ML estimates for known or invented materials (not simulated directly):

Pb6Se5 (C2/m) was studied in ML-r2SCAN+rVV10, where its wavelength of the reflectance dip equals 659 nm. Ag4ZnAl (Cmmm) was studied in ML-DFT-r2SCAN, where its wavelength of the reflectance dip equals 459 nm. Within ML-DFT-r2SCAN, monoclinic Al2ZnCd4Pd (C2/m) is found to have a wavelength of the reflectance dip of 581 nm. Within ML-DFT-r2SCAN, tetragonal LaZnGeN (P4/nmm) is found to have a wavelength of the reflectance dip of 584 nm. orthorhombic LaUCu2Sb4 (Fmmm) was studied in ML-r2SCAN+rVV10, where its wavelength of the reflectance dip equals 487 nm. Within ML-DFT-r2SCAN, rhombohedral MgZn4Fe5Ir4 (R-3) is found to have a wavelength of the reflectance dip of 506 nm. Within ML-DFT-r2SCAN, monoclinic Sr2PtAl2 (C2/m) is found to have a wavelength of the reflectance dip of 456 nm. cubic Ag3ZrS4 (P-43m) was studied in ML-r2SCAN+rVV10, where its wavelength of the reflectance dip equals 659 nm.